Machine-learning estimates, not calculations

We ran estimated hybrid DFT (HSE06) on a complex of magnesium at the silicon position and silver at the silicon position in β-Si3N4 (remark: shallow levels aren't counted) and found that its (2-/3-) thermodynamic transition level above the valence band edge is 2.18 eV.
We ran ML-hybrid DFT (HSE06) on a complex of tungsten at the lanthanum position and hafnium at the lanthanum position in hexagonal La2O3 (P-3m1) and found that its pairing energy for Fermi level at the conduction band minimum (> 0 is attractive) is 0.43 eV.
We ran estimated hybrid DFT (HSE06) on a complex of a potassium interstitial defect and carbon at the beryllium position in wurtzite BeO (remark: shallow levels aren't counted) and found that its (3-/4-) thermodynamic transition level above the valence band edge is 9.28 eV.
We ran ML-hybrid DFT (HSE06) on a complex of magnesium at the calcium position and lithium at the calcium position in calcium fluoride CaF2 (Fm-3m) (remark: shallow levels aren't counted) and found that its (0/1-) thermodynamic transition level below the conduction band edge is 7.9 eV.
We ran ML-estimated hybrid DFT (HSE06) on Ba on Al's site next to N on O's site in α-Al2O3 (R-3c) and found that its pairing energy for Fermi level in the middle of the gap (> 0 is attractive) is -0.73 eV.
We ran estimated hybrid DFT (HSE06) on Hf on In's site next to S on P's site in zinc-blende InP (F-43m) and found that its pairing energy for Fermi level at the valence band maximum (> 0 is attractive) is -0.46 eV.
When Pd migration by the interstitial mechanism in TiO2 (I41/amd) (anatase, charge +3) is calculated with surrogate DFT (r2SCAN), the migration barrier is 1.24 eV.
We ran ML-hybrid DFT (HSE06) on a complex of tungsten at the hafnium position and carbon at the oxygen position in monoclinic HfO2 and found that its pairing energy for C_O[2-] + W_Hf[1-] ⇌ (C_O-W_Hf)[3-] (> 0 is attractive) is -0.04 eV.
When a complex of a hydrogen interstitial defect and titanium at the zirconium position in hafnium zirconium oxide HfZrO4 (Pc) (chemically ordered alloy) is calculated with surrogate hybrid DFT (HSE06), the pairing energy for neutral pair from neutral constituents (> 0 is attractive) is 1.95 eV.
When interstitial tungsten (W_i) diffusion in cuprite Cu2O (q=+6) is calculated with ML-predicted hybrid DFT (HSE06), the migration barrier is 1.59 eV.
When P on Ga's site next to interstitial O in InGaZnO4 (P2/m) (an ordered alloy) is calculated with ML-estimated hybrid DFT (HSE06) (remark: shallow levels aren't counted), the (2+/0) thermodynamic transition level above the valence band edge is 1.82 eV.
We ran ML-hybrid DFT (HSE06) on a complex of indium at the zirconium position and chlorine at the oxygen position in m-ZrO2 (remark: shallow levels aren't counted) and found that its (2+/0) thermodynamic transition level above the valence band edge is 0.75 eV.
We ran estimated DFT (r2SCAN) on vanadium migration by the interstitial mechanism in ZnTe (F-43m) (zinc-blende, charge +2) and found that its migration barrier is 1.24 eV.
When a complex of strontium at the silicon position and magnesium at the silicon position in low quartz (SiO2) is calculated with ML-hybrid DFT (HSE06) (remark: shallow levels aren't counted), the (1-/2-) thermodynamic transition level above the valence band edge is 3.83 eV.
We ran ML-predicted DFT (r2SCAN) on Ta migration by the interstitial mechanism in AlN (P63mc) (wurtzite, charge 0) and found that its migration barrier is 1.66 eV.
We ran estimated hybrid DFT (HSE06) on Ni migration by the interstitial mechanism in SrTiO3 (I4/mcm) (tetragonal, charge +2) and found that its migration barrier is 1.99 eV.